Predictions of a model fitted to DFT for possibly hypothetical materials:

Compound & Space group & System & Functional & Remark & Result \\
\hline
SrNdCu2Zn2 & P-3m1 & - & ML-DFT-r2SCAN & - & shear modulus 14.9 GPa \\
monoclinic Sr₈CuIr₄₈Au₇Se₁₆ & C2/c & - & ML-DFT-r2SCAN & without LO-TO splitting & top optical phonon 288 cm-1 \\
amorphous germanium-antimony-selenium-sulfur (39 at.% Ge, 31 at.% Sb, 6 at.% Se and 24 at.% S) & - & - & an ML model of a learned potential & - & density 4.75 g/cm³ \\
monoclinic SrReO₄(11-2) slab & P2₁/c & - & ML-DFT-r2SCAN & - & ionization energy 4.11 eV \\
FeTi6SbO16 & C2/m & - & ML-DFT-r2SCAN & - & energy of formation -2.88 eV/atom \\
MgGa2SnN4 & Pmn21 & carriers: holes & ML-HSE06 with spin-orbit coupling where it matters, averaged at 300 K, over all directions & - & mean hole mass in HSE06 1.30 mₑ \\
trigonal CoAuGa₂ & P-3m1 & - & ML-DFT-r2SCAN & - & energy of formation -0.13 eV/atom \\
LaGe/GaN(0001) metal-semiconductor junction & - & - & ML-r²SCAN with HSE06 band edges & this method failed a lab check & electron barrier 0.58 eV \\
tetragonal Ta₂TiBi & P4/nmm & - & ML-DFT-r2SCAN & - & bulk modulus 56 GPa \\
ScN(100) covered by Zr(10-11) & - & - & ML-r²SCAN+rVV10 with HSE06 band edges & this method failed a lab check & electron barrier -0.10 eV \\
monoclinic KSn₃RhF₁₃ & C2/c & - & ML-DFT-HSE06 & - & estimated band gap 2.51 eV \\
Cs3BrF2 & Immm & - & ML-r²SCAN+rVV10 & - & hole mass 2.77 m_e \\